Calculated results with some random noise added

According to approximate hybrid DFT (HSE06), a Si–Li defect pair (Si_Ga–Li_Ga) in β-gallia has a (+1/0) defect level above the top of the valence band of 1.14 eV.
At the approximate hybrid DFT (HSE06) level, an Y–La defect pair (Y_Hf–La_Hf) in ferroelectric orthorhombic hafnium dioxide shows an E_b for neutral pair from neutral constituents (energy released on pairing) of 0.34 eV.